Approximate values: calculated results with some random noise added.

The approximate r²SCAN+rVV10 with HSE06 band edges value of the ΦBp for Fd-3m LaRu2(110) on Pnma YF3(010) (remark: this method failed a lab check: a barrier's change between two metals on one substrate) is 7.03 eV.
Checked the approximate r²SCAN with HSE06 band edges ΦBn for the Ta₂Si/Si(111) contact, with interfacial Pt (remark: this method failed its lab check) and got about 0.22 eV.
The conduction-band edge of HfSe₃ above that of BiITe that approximate r²SCAN+rVV10 with HSE06 band edges assigns to HfSe₃/BiITe bilayer is 0.2 eV.
[approximate r²SCAN+rVV10 with HSE06 band edges] The conduction-band edge of PtSe₂ above that of SnS for PtSe₂/SnS bilayer is -0.97 eV.
Density functional theory with approximate r2SCAN puts the energy difference ΔE (substitutional site in the 2nd Si atomic plane minus main interfacial site) for antimony occupying germanium or silicon sites at the interface of silicon grown on (001)-oriented Si₀.₇₅Ge₀.₂₅ (areal density 1.66 × 10¹⁴ cm⁻²) (remark: the alloy is an ordered stand-in) at about 0.06 eV.
Note that the approximate HSE06 E(1−/2−) - E_VBM for a lithium interstitial next to a scandium substitutional on hafnium in monoclinic hafnium(IV) oxide (remark: some electrons of Sc_Hf–Li_i(-1) may be the host's own; at or just beyond a band edge in HSE06) is about 6.09 eV.
In this work, the metastable E(2+/1+) - E_VBM for a hydrogen interstitial next to a fluorine substitutional on oxygen in alpha-aluminum(III) oxide at the approximate HSE06 level is about 5.97 eV.
Checked the approximate HSE06 energy difference ΔE (substitutional site in the 2nd Si atomic plane minus main interfacial site) for carbon substituted for germanium or silicon at the interface of Si₀.₇₅Ge₀.₂₅ grown on Si(001) (areal density 1.69 × 10¹⁴ cm⁻²) (remark: the alloy is an ordered stand-in) and got 0.0 eV.
Note on the PdPb₂/6H-SiC(0001̄) contact (remark: this method failed its lab check): ΦBn with approximate r²SCAN with HSE06 band edges is 1.3 eV.
